Estimated by a model fitted to DFT

| compound | symmetry | case | theory | result |
|---|---|---|---|---|
| cubic AlAs | - | nearest-neighbour pair of an extra Mn atom between lattice sites and a single H interstitial | ML-estimated HSE06 | energy released by the reaction H_i(+1) + Mn_i(+1) → H_i–Mn_i(+2) 0.14 eV |
| GaSb | F-43m | boron hopping via vacancies, zinc-blende, on Ga's site, paired with a vacancy of Ga, charge +1 | ML-r2SCAN | diffusion barrier 2.03 eV |
| zircon-type HfSiO4 | - | tin substituting for silicon next to the hafnium vacancy | ML-estimated HSE06 | reaction energy gain for Sn_Si(-2) + v_Hf(-4) → Sn_Si–v_Hf(-6) -1.26 eV |
| wurtzite GaN | P63mc | nearest-neighbour pair of a single Ba atom replacing Ga and the Cu_Ga substitutional defect | surrogate HSE06 | binding energy of the pair in charge state -3 -0.58 eV |
| zinc-blende ZnTe | - | complex of Se on the Te site and substitutional Se on the Te sublattice | ML-predicted HSE06 | energy gain upon Se_Te(0) + Se_Te(0) → Se_Te–Se_Te(0) 0.06 eV |
| hexagonal La2O3 | - | complex of Si in place of one O atom and an extra, interstitial K atom | estimated HSE06 | defect-pair binding energy for Si_O(-1) + K_i(+1) → Si_O–K_i(0) 0.42 eV |
| rutile GeO2 | - | Lu-on-Ge substitution with the Te-on-O substitution as its nearest neighbour | estimated HSE06 | Fermi-level-dependent binding energy at the conduction band's bottom 0.22 eV |
| ZnO | P63mc | He(i) in the +2 charge state, wurtzite | ML-estimated HSE06 | rate-limiting migration barrier 1.17 eV |